# Values estimated by a neural network for real and hypothetical materials (not first-principles results)

When AlNa2F4 in #14 is calculated with ML-r2SCAN+U, the vibrational free energy (298 K) is 16 meV/atom.

We ran ML-r2SCAN+U on LiMnO5As in #12 and found that its vibrational free energy (298 K) is 59 meV/atom.

When Zn2GeSiAs4 in #121 is calculated with ML-r2SCAN, the vibrational free energy (298 K) is -13 meV/atom.

We ran ML-r2SCAN on AgVF6 in P-1 and found that its vibrational free energy (298 K) is 7 meV/atom.

We ran ML-r2SCAN+rVV10 on neodymium monosulfide (NdS) in #225 and found that its vibrational free energy (298 K) is -21 meV/atom.

We ran ML-r2SCAN+U on barium manganese tantalate (Ba3MnTa2O9) in #164 and found that its vibrational free energy (298 K) is 17 meV/atom.

When ruthenium disulfide (RuS2) in #58 is calculated with ML-r2SCAN, the vibrational free energy (298 K) is 31 meV/atom.

We ran ML-r2SCAN on HgAs2O6 in #162 and found that its vibrational free energy (298 K) is 51 meV/atom.

When Dy2Sc2Ga2Ge5Te12 in I-42m is calculated with ML-r2SCAN+rVV10, the vibrational free energy (298 K) is -53 meV/atom.

We ran ML-r2SCAN+U on Co2Rb3F9 in #5 and found that its vibrational free energy (298 K) is -6 meV/atom.

When BaF2 in Fm-3m is calculated with ML-r2SCAN, the vibrational free energy (298 K) is -16 meV/atom.

When Hf3H4Rh2CBr2N2 in #2 is calculated with ML-r2SCAN+rVV10, the vibrational free energy (298 K) is 76 meV/atom.